Estimates for ideal, clean interfaces

film of Cmcm Nb₂B₃ (010) on Fm-3m HfC (100)
functional: surrogate r2SCAN+rVV10
ideal work of separation (W_sep): 5.26 J/m²

film of Pnma K₂SO₄ (100) on F-43m GaAs (110)
functional: surrogate r2SCAN+rVV10
ideal work of separation (W_sep): 0.33 J/m²

film of P-3m1 PtTe₂ (0001) on P2₁/m TiS₃ (001)
functional: surrogate r2SCAN+rVV10
remark: this method failed a lab check: work of separation
ideal work of separation (W_sep): 0.35 J/m²

P63mc ZnO(10-10) on Pna21 ZnSiN2(010)
functional: surrogate r2SCAN+rVV10
ideal work of separation (W_sep): 1.97 J/m²

film of Fm-3m SrF₂ (110) on P-4m2 Ga₂AsP (112) [zincblende (110)]
functional: surrogate r2SCAN+rVV10
ideal work of separation (W_sep): 0.74 J/m²

film of Pm-3m NiAl (110) on I-43d Sc₄C₃ (110)
functional: surrogate r2SCAN+rVV10
remark: this method failed a lab check: work of separation
ideal work of separation (W_sep): 1.79 J/m²

film of I4/mcm CuAl₂ (211) on Pm-3m LiTl (100)
functional: surrogate r2SCAN+rVV10
ideal work of separation (W_sep): 1.45 J/m²

film of Fd-3m LaMg₂ (111) on Pbcn Mo₂C (101)
functional: surrogate r2SCAN+rVV10
ideal work of separation (W_sep): 3.13 J/m²

Pb (111) on Li₂CO₃ (001)
functional: surrogate r2SCAN+rVV10
remark: this method failed a lab check: a work of adhesion's change between two substrates
separation work: 0.31 J/m²

film of Cmcm TiSi₂ (001) on R-3c Al₂O₃ (01-12)
functional: surrogate r2SCAN+rVV10
remark: this method failed a lab check: work of separation
ideal work of separation (W_sep): 1.19 J/m²

film of Fm-3m Ir (111) on R-3m MgB₉N (0001)
functional: surrogate r2SCAN+rVV10
remark: this method failed a lab check: work of separation
ideal work of separation (W_sep): 5.21 J/m²

film of Fm-3m ZrN (100) on Fd-3m YRh₂ (110)
functional: surrogate r2SCAN+rVV10
ideal work of separation (W_sep): 2.8 J/m²

film of Fm-3m YSb (100) on Ia-3d Y₃Al₅O₁₂ (100)
functional: surrogate r2SCAN+rVV10
remark: this method failed a lab check: work of separation
ideal work of separation (W_sep): 1.06 J/m²

Pm-3m HoTl(110) on I4/mcm Nb5Si3(101)
functional: surrogate r2SCAN+rVV10
ideal work of separation (W_sep): 2.84 J/m²

film of R-3m B (01-12) on P2/c MgWO₄ (010)
functional: surrogate r2SCAN+rVV10
ideal work of separation (W_sep): 2.4 J/m²

TiAl (101) on TiAl-terminated Ti₃AlC (001)
functional: surrogate r2SCAN+rVV10
remark: this method has passed no lab check, and failed one on pairs that react
separation work: 3.11 J/m²

film of Cmcm HfGe₂ (010) on Fm-3m Ag (111)
functional: surrogate r2SCAN+rVV10
ideal work of separation (W_sep): 2.17 J/m²

film of R-3m PdCoO₂ (01-12) on P-3m1 SrZn₂P₂ (0001)
functional: surrogate r2SCAN+rVV10
remark: this method failed a lab check: work of separation
ideal work of separation (W_sep): 0.93 J/m²

P63/mmc Ti(0001) on P-3m1 Pr2O2S(0001)
functional: surrogate r2SCAN+rVV10
remark: this method failed a lab check: work of separation
ideal work of separation (W_sep): 2.15 J/m²

film of Pbca PdS₂ (001) on I-4 Cu₂ZnSnS₄ (001)
functional: surrogate r2SCAN+rVV10
ideal work of separation (W_sep): 0.55 J/m²

film of P6₃/mmc Tm (0001) on P6₃/mcm Ti₅Si₃ (10-11)
functional: surrogate r2SCAN+rVV10
ideal work of separation (W_sep): 3.05 J/m²

film of R3m GeTe (11-20) on R-3m CuGaO₂ (01-12)
functional: surrogate r2SCAN+rVV10
ideal work of separation (W_sep): 0.65 J/m²

film of Fd-3m LiGa (100) on P4₂/mnm GeO₂ (100)
functional: surrogate r2SCAN+rVV10
remark: this method failed a lab check: work of separation
ideal work of separation (W_sep): 1.21 J/m²

Fd-3m SrPd2(100) on P-43m Cu3TaSe4(110)
functional: surrogate r2SCAN+rVV10
remark: this method failed a lab check: work of separation
ideal work of separation (W_sep): 1.71 J/m²